At the ML-r2SCAN+rVV10 level, ZrWTe4 in C2/m, No. 12 shows a Drude plasma energy ħΩ_p of 1.9 eV.

At the ML-r²SCAN level, CrMnPtGa in F-43m, No. 216 shows a Drude plasma energy ħΩ_p of 4.6 eV.